Estimates, from a fitted model

For each compound: ML-estimated bandgap [eV]; ML-estimated bulk modulus K [gigapascals]; ML-estimated T_m [kelvin]; ML-estimated atomic volume Ω [Å³/atom]
BaIn6TeSe9 is 1.8 30.0 1202 29.7
Co0.77Mg0.23TiO3 is 2.1 181 1754 10.45
CdB2S4 is 3.5 55 1110 18.00
Ca1.6Sr0.4FeOsO6 is 1.1 158 1779 11.75
Na2Sr2.85Ba0.15O4 is 4.7 71 1743 16.46
ScBN2 is 3.2 159 1989 10.08
Zr4.5Te1.5Ag7F31 is 4.4 36.4 715 14.42
RbCd0.98Tm0.02Br3 is 4.0 19.5 747 32.1
LiNdO2 is 5.1 108 1932 12.90
Sb2Se2.54S0.46 is 1.2 29.7 826 26.7
Zn3S0.99Te0.01Se2 is 2.8 70 1730 21.7
S0.2H1.8 (P63/mmc, #194) is 8.7 2.72 83.5 11.71
Mn0.23TePb0.77 is 0.48 36.9 1067 31.8
Cu0.4838Au0.1613Al0.615Sn0.38S2 is 1.6 65 1159 20.2
Mn0.8Zn0.2GeN2 (Pna21, #33) is 2.6 158 1621 12.12
Cs2SiSb2 is 1.3 14.7 913 41.0
Rb2AgAl3Se6 is 2.7 24.8 1109 28.7
K4Hf3Te14 is 0.9 24.9 1108 33.9
Cd0.7Mg0.3Te is 2.1 39.6 1232 33.3
Sb1.76As0.04Bi0.24S2.96 is 1.5 30.7 829 24.4
LiMgP0.9V0.1O4 is 4.4 94 1444 10.23
SrMgSO (Cmcm) is 4.2 73 1794 18.22
AgCdPS3 (C2/c, #15) is 2.6 40.3 995 21.3
Rb2Sn2Hg3Ge3Se11 is 1.7 20.4 829 29.4
Ca3C3Cl1.98Br0.02 is 2.5 49.7 1385 19.02
KNb2PS10 is 1.8 19.8 973 23.6
Zn0.4Be0.6S is 4.3 91 1810 16.34
Co0.04Cd0.96Ga2O4 is 3.4 185 1844 11.38
RbLaHgSe3 is 2.5 27.4 1217 31.2
RbEuSe0.8S1.2O8 is 2.8 45.4 1000 14.46
ZnTe0.9Se0.1 is 2.2 52 1495 27.5
WS1.04Se0.96 is 1.8 57 1626 18.89